Surrogate-model predictions

Formula	Theory	Remark	Work of separation [J/m²]
Ba(110) on Sn-ended CaSnO3(010) (orthorhombic perovskite structure)	estimated r2SCAN+rVV10	this method failed a lab check: a work of adhesion's change between two substrates	3.11
AlB2-type ThNi2(10-10) covered by tetragonal Ti4O5(101)	estimated r2SCAN+rVV10	-	3.91
rhombohedral MgTiO3(01-12) covered by tetragonal MoO2(101)	estimated r2SCAN+rVV10	this method failed a lab check: work of separation	3.07
delafossite CuCrO2(11-20) covered by tetragonal Ti3Ge(110)	estimated r2SCAN+rVV10	this method failed a lab check: work of separation	2.66
sulvanite-type Cu3VSe4(100) covered by B2 TbMg(100)	estimated r2SCAN+rVV10	this method failed a lab check: work of separation	2.34
Al(001) bonded to B-terminated MoB2(0001)	estimated r2SCAN+rVV10	this method has passed no lab check, and failed one on pairs that react	2.69
orthorhombic MoP2(010) covered by MAX-phase Zr2InN(10-10)	estimated r2SCAN+rVV10	-	2.36
I41/amd MoB(001) on Fm-3m PbS(100)	estimated r2SCAN+rVV10	this method failed a lab check: work of separation	1.35